# Surrogate-model predictions for materials that may not exist (not calculations)

When tetragonal Nb$_{3}$Ru$_{2}$Te in P4/mmm is calculated with ML-r2SCAN meta-GGA, the shear elastic modulus is 39.6 GPa.

We ran ML-r2SCAN meta-GGA on orthorhombic Rb$_{2}$Zr$_{15}$N$_{3}$O$_{9}$ in Fmm2 and found that its shear elastic modulus is 66 GPa.

When orthorhombic Au$_{2}$In$_{2}$Sn in Cmcm is calculated with ML-r2SCAN meta-GGA, the shear elastic modulus is 18.2 GPa.

When orthorhombic Pb$_{2}$SnSe$_{3}$ in Immm is calculated with ML-r2SCAN+rVV10, the shear elastic modulus is 30.0 GPa.

When orthorhombic Al$_{3}$PO$_{7}$ in Pnma is calculated with ML-r2SCAN meta-GGA, the shear elastic modulus is 110 GPa.

We ran ML-r2SCAN meta-GGA on tetragonal Li$_{29}$Mg$_{6}$Cu$_{4}$ in I4/mmm and found that its shear elastic modulus is 9.0 GPa.

We ran ML-r2SCAN meta-GGA on Cu3Ni3Ga in Cmcm and found that its shear elastic modulus is 62 GPa.

When monoclinic Sr$_{2}$ScF$_{7}$ in P2$_{1}$/c is calculated with ML-r2SCAN+rVV10, the shear elastic modulus is 38.1 GPa.

We ran ML-r2SCAN meta-GGA on orthorhombic Ba$_{5}$Ga$_{10}$Ni$_{4}$Ir$_{6}$ in Fddd and found that its shear elastic modulus is 32.6 GPa.

We ran ML-r2SCAN meta-GGA on orthorhombic ZrV$_{2}$C$_{3}$ in Fddd and found that its shear elastic modulus is 195 GPa.

We ran ML-r2SCAN+rVV10 on monoclinic FrKInBr$_{3}$ in Cc and found that its shear elastic modulus is 4.60 GPa.

When orthorhombic Cs$_{3}$Cu$_{5}$GeTeS$_{14}$ in Imm2 is calculated with ML-r2SCAN+rVV10, the shear elastic modulus is 14.8 GPa.

We ran ML-r2SCAN meta-GGA on tetragonal Ta$_{3}$AgSi in P4/nmm and found that its shear elastic modulus is 85 GPa.

We ran ML-r2SCAN meta-GGA on tetragonal Ba$_{5}$Al in P4/mmm and found that its shear elastic modulus is 7.6 GPa.

We ran ML-r2SCAN meta-GGA on tetragonal Th$_{16}$Mn$_{4}$In$_{16}$IrAu$_{20}$ in P4/mmm and found that its shear elastic modulus is 35.1 GPa.

When Y4Ni9Te16Rh2Se8 in R-3 is calculated with ML-r2SCAN meta-GGA, the shear elastic modulus is 31.7 GPa.